Compound, Theory, Remark, Density [g/cm³]
amorphous Ga16Ge15Si50Te19, ML-r2SCAN+rVV10, a learned potential made the glass, 4.3
non-crystalline Fe0.83La0.11Si0.06, ML-DFT-r2SCAN, a learned potential made the glass, 7.1
Ge0.07Te0.08Se0.85 glass, ML-r2SCAN+rVV10, a learned potential made the glass, 4.3
Hf0.53Si0.35Al0.12O1.94 glass, ML-r2SCAN+rVV10, a learned potential made the glass, 6.2
In0.5Ga0.41Si0.09O1.545 glass, ML-r2SCAN+rVV10, a learned potential made the glass, 5.8
amorphous Sn73In17Al10 oxide, ML-r2SCAN+rVV10, a learned potential made the glass, 6.4
Te0.72Ti0.28O2 glass, ML-r2SCAN+rVV10, a learned potential made the glass, 5.1
amorphous Hf47Al41La12 oxynitride with 29% N, ML-r2SCAN+rVV10, a learned potential made the glass, 7.0
amorphous Te25Ba9Se66, ML-r2SCAN+rVV10, a learned potential made the glass, 4.9
amorphous Si77Y13B10 oxynitride with 85% N, ML-r2SCAN+rVV10, a learned potential made the glass, 3.3
Pb0.71Sr0.29O glass, ML-r2SCAN+rVV10, a learned potential made the glass, 7.2
Ta0.59Hf0.34Lu0.07O2.26 glass, ML-r2SCAN+rVV10, a learned potential made the glass, 8.3
amorphous B59Si35Na6 oxide, ML-r2SCAN+rVV10, a learned potential made the glass, 2.0
amorphous Co66P22Nb12, ML-DFT-r2SCAN, a learned potential made the glass, 8.1
amorphous Sb79B11Al10 oxide, ML-r2SCAN+rVV10, a learned potential made the glass, 5.3
amorphous Ge45As10Se36S9, ML-r2SCAN+rVV10, a learned potential made the glass, 4.6
amorphous Ga38W23Mo22Hf17 oxide, ML-r2SCAN+rVV10, a learned potential made the glass, 5.7
Ge0.05Te0.4Se0.55 glass, ML-r2SCAN+rVV10, a learned potential made the glass, 5.0
amorphous Sb14Te6Si69S11, ML-r2SCAN+rVV10, a learned potential made the glass, 3.5
amorphous Hf17Ti17Se66, ML-r2SCAN+rVV10, a learned potential made the glass, 6.2
"lanthanum lutetium oxynitride glass (Lu/(La+Lu) = 0.44, N/(N+O) = 0.5)", ML-r2SCAN+rVV10, a learned potential made the glass, 7.4
amorphous Si85In15 oxide, ML-r2SCAN+rVV10, a learned potential made the glass, 2.8
amorphous La39W38Zr23 oxide, ML-r2SCAN+rVV10, a learned potential made the glass, 6.2
amorphous Sn55Ge28In17 oxide, ML-r2SCAN+rVV10, a learned potential made the glass, 6.1
non-crystalline Ti0.77Ta0.09Ni0.09In0.05, ML-DFT-r2SCAN, a learned potential made the glass, 6.2
Si0.6Al0.24La0.16O1.8 glass, ML-r2SCAN+rVV10, a learned potential made the glass, 3.2
La0.45Hf0.43Ti0.12O1.775 glass, ML-r2SCAN+rVV10, a learned potential made the glass, 7.3
Zr0.64Si0.25Nb0.11O2.055 glass, ML-r2SCAN+rVV10, a learned potential made the glass, 4.6
amorphous La68Hf32 oxide, ML-r2SCAN+rVV10, a learned potential made the glass, 7.2
Y0.63W0.37O2.055 glass, ML-r2SCAN+rVV10, a learned potential made the glass, 5.9
amorphous Si36Ti25Al21B18 oxide, ML-r2SCAN+rVV10, a learned potential made the glass, 2.6
Pb0.75W0.25O1.5 glass, ML-r2SCAN+rVV10, a learned potential made the glass, 7.9